Estimates, from a fitted model

Table. ML-estimated compression modulus [GPa].
Cs₄BaAl₂Fe₂S₉: 26.7
CaMnSb₃: 44.6
CeAs₂: 73
Yb3Fe5O12: 155
SrMg(CO₃)₂: 83
Ga₂Hg₀.₀₃Cd₀.₉₇Te₄: 32.6
YbGa₁₂: 64
Sc0.5Zr0.61F3.39: 57